In place of calculations or measurements, all entries below give a machine-learned model's estimate of what the named method would yield. Some random noise has been added.

In the estimated HSE06 description of a pair made of substitutional chromium and a tantalum interstitial defect in elemental silicon-I, the binding energy (neutral pair from neutral constituents, energy cost of separating the pair) is 2.6 eV.
Next is the complex formed by P at the O position and vanadium at the Sn position in α-SnO (P4/nmm, No. 129), where estimated HSE06 puts the binding energy for neutral pair from neutral constituents (> 0 is attractive) at 1.5 eV.
Turning to the S_Ge-As_Ge associate in zincblende SiGe (long-range-ordered alloy), the estimated HSE06 E_b (neutral pair from neutral constituents, positive = bound) amounts to 0.2 eV.
For reference, the estimated HSE06 incremental interstitial binding energy for one N atom in an interstitial position bound to the dopant-decorated vacancy Zn3V in Si-I (remark: all defects neutral) is 3.22 eV.
When the Sb-on-Si substitution at the interface that Si(110) forms with Ca5Ge3 (remark: an idealized interface) is treated with estimated r²SCAN, the interface segregation energy (referenced to the dopant inside the semiconductor, negative if the best interface site attracts it) is -1.33 eV.
Estimated HSE06 puts the binding energy (positive if they attract) (between neutral defects) for a Be-on-La substitution adjacent to a Cl-on-O substitution in A-La2O3 at about 4.65 eV.
[estimated r²SCAN] The segregation energy (final minus initial energy as the dopant leaves the semiconductor interior for the best interface site) for an interface between Os and Si(110) containing As at a site normally held by Si (remark: an idealized interface) is -0.7 eV.
Next is an interface between VGe2 and Si(100) containing a single Cl interstitial (remark: an idealized interface), where estimated r²SCAN puts the interfacial dopant segregation energy at -4.0 eV.
Here the interfacial segregation energy (energy at the preferred interface site, taking the semiconductor interior as zero) for a single Ni interstitial at the plane of contact between YGa and Ge(100) (remark: an idealized interface) is given by estimated r²SCAN as -2.2 eV.
The binding energy (positive if they attract) (between neutral defects) obtained with estimated HSE06 for a nearest-neighbor Si<sub>S</sub>–Ti<sub>i</sub> pair in cubic ZnS is 5.50 eV.
The estimated HSE06 prediction for the binding energy (isolated defects minus complex) for neutral defects of a Cu atom occupying a Ge lattice site adjacent to a C atom occupying a Ge lattice site (CuGe–CGe) in zincblende Si0.5Ge0.5 (F-43m, ordered alloy) is 0.0 eV.
For reference, the estimated r2SCAN+rVV10 impurity-modified work of separation for the In(101)/Ti-terminated Ti5Si3(0001) (Mn5Si3 structure) interface with B at an areal density of 8.4 nm^-2 (remark: this method has passed no lab check, and failed one on pairs that react) is 1.9 J/m^2.
Going by estimated r2SCAN+rVV10, the film-substrate work of separation (including relaxation, with the impurity remaining on the surface where it is more stable) for the Co(0001)/AlN(10-10) (wurtzite structure) junction incorporating 6.5 atoms/nm² of C (remark: this method failed its lab check) should be 2.8 J/m^2.
Estimated r2SCAN+rVV10 | the Mo(110)-on-TaN-terminated Ta2N(10-11) (ε-Fe2N structure) interface carrying 1.3e15 atoms/cm² of Cl (remark: this method has passed no lab check, and failed one on pairs that react) | relaxed work of separation (cost per unit area of detaching the film, with the impurity on the more favourable face) | 2.2 J/m^2
For the relaxed film-substrate work of separation for Mg(0001) bonded to TiN(001) (rock salt structure) with B impurities at 5.1e14 cm⁻² in between (remark: not checked against measurements), the estimated r²SCAN value is about 1.4 J/m^2.
Applied to Cu on Si's site next to interstitial Au in zinc-blende SiGe (F-43m, an ordered alloy), estimated HSE06 gives the binding energy of the complex (positive means attraction) for neutral defects as 1.6 eV.
Next is the Sn-on-Si substitution at the interface of TiSi on SiGe(110) (remark: an idealized interface), where estimated r²SCAN puts the interfacial segregation energy at about -0.8 eV.
The estimated r²SCAN number for the interfacial work of separation of Zr(0001) on Hf-terminated HfB2(0001) (aluminium diboride structure) with 1.2e15 atoms/cm² of B between them (remark: not checked against measurements) is 5.1 J/m^2.
